Estimated by a model fitted to DFT

* β-Si3N4, vacancy–Ba defect pair (VSi–BaSi): ML-predicted HSE06 (remark: shallow levels aren't counted) charge-state transition level (+2/+1) under the CBM 5.64 eV
* monoclinic HfO2 [P2_1/c, #14], Sr–Ba defect pair (SrHf–BaHf): ML-predicted HSE06 pairing energy (isolated defects minus complex) for Fermi level at the conduction band minimum -0.38 eV